Machine-learning estimates (not first-principles results)

a-Si₀.₈₄Y₀.₁₆O₀.₇N₀.₈₂
functional: ML-r²SCAN with HSE06's shift
remark: a learned potential made the glass; this method failed a lab check
predicted optical band gap (Tauc): 4.71 eV

a-As₁₁Te₄₀Se₄₉ (at.%)
functional: ML-r²SCAN with HSE06's shift
remark: a learned potential made the glass; this method failed a lab check
predicted optical band gap (Tauc): 0.84 eV

a-In₂O₃–Al₂O₃–SiO₂–SnO₂ (37.4 mol% In₂O₃, 25.2 mol% Al₂O₃, 21.1 mol% SiO₂, 16.3 mol% SnO₂)
functional: ML-r²SCAN with HSE06's shift
remark: a learned potential made the glass; this method failed a lab check
predicted optical band gap (Tauc): 3.11 eV

a-SiO₂–Al₂O₃–MgO (77 mol% SiO₂, 14.9 mol% Al₂O₃, 8 mol% MgO)
functional: ML-r²SCAN with HSE06's shift
remark: a learned potential made the glass; this method failed a lab check
predicted optical band gap (Tauc): 6.60 eV